At the ML-r²SCAN+U level, the interchange of one V atom and one Y atom in monoclinic YVO₇ (P2₁/c, No. 14) (charge: 0) shows a close anti-site pair energy of 3.4 eV.

At the ML-r2SCAN level, triclinic K₈Ca₄Ce₃GeO₁₆ (P1, No. 1) shows a G of 38 GPa.